CaSi3Se5 (P2_12_12_1, orthorhombic), calculated at 300 K
functional: ML-r2SCAN
CV/V: 1.47 MJ/(m³ K)

Mg2SiGeTe2S3 (P6_3, hexagonal), calculated at 300 K
functional: ML-r2SCAN+rVV10
CV/V: 1.49 MJ/(m³ K)

FrP (P2_12_12_1, orthorhombic), calculated at 300 K
functional: ML-r2SCAN
CV/V: 1.07 MJ/(m³ K)

Ca2FeAlS5 (Pnma), at 300 K
functional: ML-r2SCAN+rVV10
CV/V: 1.74 MJ/(m³ K)

CaAl2As2O7 (R32, rhombohedral), calculated at 300 K
functional: ML-r2SCAN
CV/V: 2.02 MJ/(m³ K)

VHfCrO6 (P42nm), at 300 K
functional: ML-r2SCAN+U
CV/V: 2.92 MJ/(m³ K)

NaLuO2 (P4_12_12, tetragonal), calculated at 300 K
functional: ML-r2SCAN
CV/V: 2.56 MJ/(m³ K)

W17Mo3S38 (Imm2, orthorhombic), calculated at 300 K
functional: ML-r2SCAN+rVV10
CV/V: 1.90 MJ/(m³ K)

In2GeTe4 (I-4, tetragonal), calculated at 300 K
functional: ML-r2SCAN+rVV10
CV/V: 1.13 MJ/(m³ K)

Na2NiPdSe4 (Cm, monoclinic), calculated at 300 K
functional: ML-r2SCAN+U
CV/V: 1.84 MJ/(m³ K)

RuIrF6 (Cmcm, orthorhombic), calculated at 300 K
functional: ML-r2SCAN+U
CV/V: 2.61 MJ/(m³ K)

CaRu(BO3)2 (R-3, rhombohedral), calculated at 300 K
functional: ML-r2SCAN
CV/V: 2.45 MJ/(m³ K)